Formula & Method & Remark & Work of separation [J/m²] \\
\hline
HgCdAsBr bilayer & ML-r2SCAN+rVV10 & this method failed a lab check & 0.36 \\
CrPS$_3$ bilayer & ML-r2SCAN+rVV10 & this method failed a lab check & 0.27 \\
USnTe bilayer & ML-r2SCAN+rVV10 & this method failed a lab check & 0.37 \\
bilayer LuHCl & ML-r2SCAN+rVV10 & this method failed a lab check & 0.24 \\
bilayer ThCd3 & ML-r2SCAN+rVV10 & this method failed a lab check & 0.39 \\
bilayer CoC2N2Te2 & ML-r2SCAN+rVV10 & this method failed a lab check & 0.25 \\
SiP$_2$S$_6$ bilayer & ML-r2SCAN+rVV10 & this method failed a lab check & 0.26 \\
Nb$_2$PdS$_6$ bilayer & ML-r2SCAN+rVV10 & this method failed a lab check & 0.35 \\
MnBi$_2$Se$_4$ bilayer & ML-r2SCAN+rVV10 & this method failed a lab check & 0.30 \\
TaCoS$_2$ bilayer & ML-r2SCAN+rVV10 & this method failed a lab check & 0.39 \\
BaAsSe$_3$ bilayer & ML-r2SCAN+rVV10 & this method failed a lab check & 0.28 \\
Nb$_2$HoTe$_4$ bilayer & ML-r2SCAN+rVV10 & this method failed a lab check & 0.38 \\
GeBr$_4$ bilayer & ML-r2SCAN+rVV10 & this method failed a lab check & 0.17 \\
TiSeTe bilayer & ML-r2SCAN+rVV10 & this method failed a lab check & 0.34 \\
LuOI bilayer & ML-r2SCAN+rVV10 & this method failed a lab check & 0.26 \\
TaCl$_2$ bilayer & ML-r2SCAN+rVV10 & this method failed a lab check & 0.24 \\
AuBr bilayer & ML-r2SCAN+rVV10 & this method failed a lab check & 0.25 \\
bilayer InOCl & ML-r2SCAN+rVV10 & this method failed a lab check & 0.21 \\
bilayer SbAsO4 & ML-r2SCAN+rVV10 & this method failed a lab check & 0.44 \\
MnI$_2$O$_6$ bilayer & ML-r2SCAN+rVV10 & this method failed a lab check & 0.73 \\
bilayer ZrPdS4 & ML-r2SCAN+rVV10 & this method failed a lab check & 0.31 \\
VNi$_2$Te$_3$ bilayer & ML-r2SCAN+rVV10 & this method failed a lab check & 0.36 \\
CuC$_2$S$_2$O$_6$F$_6$ bilayer & ML-r2SCAN+rVV10 & this method failed a lab check & 0.16 \\
Cr$_3$S$_4$ bilayer & ML-r2SCAN+rVV10 & this method failed a lab check & 0.37 \\